Machine-learning estimates, not calculations

[surrogate DFT-HSE06] wurtzite ZnO (P63mc), Be on Zn's site next to interstitial Cu: pairing energy (energy cost of separating the pair) for Fermi energy at the valence band edge = 0.39 eV